Predictions of a model fitted to DFT for possibly hypothetical materials (not simulated directly):

We ran an ML model of a dielectric-dependent hybrid+SOC on the La₀.₅Y₀.₅ScO₃/AgSbO₃ heterojunction on SrTiO₃(001) (remark: this method failed a lab check) and found that its barrier height for electrons going from La₀.₅Y₀.₅ScO₃ to AgSbO₃ is -4.04 eV.